Approximate values from a learned model for materials that may not exist

- C15H18N4O2 (P-1): ML-r²SCAN+rVV10 electron effective mass 7.2 m_e
- Ga₂Ca₅As₃S₂F₃ (P1̄, triclinic): ML-r²SCAN electron effective mass 0.44 m_e
- Cu₅Bi₆O₁₂ (P1̄, triclinic): ML-r²SCAN+rVV10 electron effective mass 2.18 m_e
- ZnGeTeO6 (P-1): ML-r²SCAN electron effective mass 0.31 m_e
- Ca3Si8Se14 (P21/c): ML-r²SCAN electron effective mass 1.39 m_e
- La8Y3Al3Te21 (P21): ML-r²SCAN+rVV10 electron effective mass 0.96 m_e
- ThCe₂Se₅ (Pnma, orthorhombic): ML-r²SCAN electron effective mass 1.63 m_e
- lithium tellurite (C2/c, monoclinic): ML-r²SCAN+rVV10 electron effective mass 1.52 m_e